## HfAl$_2$Ge [I4/mmm]
ML-r²SCAN results
plasma frequency: 5.11 eV

## AuLiHf$_2$N$_2$ [P6$_3$/mmc], neutral missing nitrogen atom, N-rich limit
ML-DFT-LDA results
defect formation energy: 4.33 eV

## AgOsLa$_2$Se$_4$ [P2/m]
ML-HSE results
estimated band gap: 0.00 eV

## Zr$_7$MnRe$_{16}$Si$_8$ [Fm-3m], (1 1 1)-oriented surface
ML-r²SCAN results
surface energy: 2.65 J/m²

## Ba$_2$Mg$_2$In$_2$O$_7$ [P2$_1$/c]
ML-GW (G₀W₀@r2SCAN) results
estimated band gap: 4.05 eV

## Li2O [Pnma], N on O's site, in the growth that favours it most
ML-r2SCAN with HSE06 band edges results
remark: further charges may be stable
formation energy with Fermi level in mid gap: 0.28 eV

## ZnTiIrO6 [P-31c], (10-12) surface, from the bulk band edges
ML-r²SCAN results
ionization potential: 6.88 eV

## SrGeN$_2$ [R-3m], nitrogen self-interstitial
ML-HSE results
remark: further charges may be stable
transition level above valence band (0/-1): 1.45 eV

## NbRh$_3$(111) with a MoN(10-11) overlayer
ML-r2SCAN+rVV10 results
remark: this method failed a lab check
work of separation: 4.35 J/m²

## YAsS$_4$ homobilayer
ML-r2SCAN+rVV10 results
remark: this method failed a lab check
work of separation: 0.228 J/m²

## NiCr8O20 [P21/m]
ML-HSE results
hole mass: 8.0 m_e

## Hf$_{0.6}$Mg$_{0.4}$O$_{1.6}$/MoSe$_2$ monolayer heterojunction
ML-r2SCAN with hybrid band edges results
remark: a learned potential made the glass; this method failed a lab check
electron barrier: 2.48 eV

## a-SiO$_2$–Ta$_2$O$_5$–ZrO$_2$–MgO (61.7 mol% SiO$_2$, 14.3 mol% Ta$_2$O$_5$, 18.3 mol% ZrO$_2$, 5.7 mol% MgO)
ML-r2SCAN with HSE06's shift results
remark: a learned potential made the glass; this method failed a lab check
estimated Tauc gap: 5.26 eV

## AlV$_3$Fe$_3$BPbO$_{16}$ [Pnma]
ML-r2SCAN+U and HSE06 results
electronic permittivity: 4.46

## KScAl$_3$Tl$_3$O$_8$ [P-42m], at T = 300 K
ML-r²SCAN results
isotopically pure lattice thermal conductivity: 1.18 W/(m K)

## PbBiAlTiO6 [C2/m]
ML-r²SCAN results
shear modulus: 50 GPa

## Mn$_6$CrO$_{12}$ [R-3]
ML-r2SCAN+U results
estimated band gap: 0.00 eV

## Zr$_6$Sn$_5$ [C2/c]
ML-r2SCAN, quasi-harmonic to first order results
mean linear thermal expansion at 300 K by r2SCAN: 9.3 10⁻⁶/K

## Ta$_4$CuSi [I422]
ML-r²SCAN results
resistivity at 300 K: 37.8 μΩ cm

## amorphous Mg0.6Lu0.4O1.2 on GaN
ML-r2SCAN with hybrid band edges results
remark: a learned potential made the glass; this method failed a lab check
electron barrier: 1.09 eV

## amorphous Sb32Ga68
ML-r²SCAN results
remark: a learned potential made the glass
static dielectric constant: 24.6

## Sc$_4$CoNi$_2$ [R-3m]
ML-r²SCAN results
estimated band gap: 0.00 eV

## Am$_3$As$_2$P [I4/mcm]
ML-r²SCAN results
plasma frequency: 2.28 eV

## Zr$_5$Zn$_4$Pd$_2$Pt$_4$Au [P1]
ML-r²SCAN results
estimated band gap: 0.00 eV

## Ba$_x$Sr$_{1-x}$TiO$_3$ (x = 0.5)/LaScO$_3$ interface, strained to BaHf$_{0.25}$Ti$_{0.75}$O$_3$ (001)
an ML model of a dielectric-dependent hybrid + SOC results
remark: this method failed a lab check
hole barrier from the first layer into the second: 0.35 eV

## amorphous Sn78Hf9Se8Al5 oxide
ML-r²SCAN results
remark: a learned potential made the glass
static dielectric constant: 14.5

## Os$_5$Ga$_2$Si$_6$ [I4$_1$22], (1 0 1)-oriented surface
ML-r2SCAN+rVV10 results
surface energy: 2.25 J/m²

## InTaO$_4$(010) contacted by W$_2$B(211)
ML-r2SCAN+rVV10 with HSE06 band edges results
remark: this method failed a lab check
electron barrier: 1.28 eV

## a-Ga$_{11}$Ge$_9$As$_{20}$S$_{60}$ (at.%)
ML-HSE results
remark: a learned potential made the glass
estimated gap without tail states: 2.63 eV

## NiIr$_2$Cr [P3]
ML-r²SCAN results
bulk modulus: 264 GPa

## zincblende magnesium sulfide, sulfur-site aluminum
ML-r2SCAN with HSE06 band edges results
remark: further charges may be stable
transition level above valence band (0/-1): 3.37 eV

## La8Se9S3 [P-1], (012) surface, from the bulk band edges
ML-HSE results
ionization potential: 5.85 eV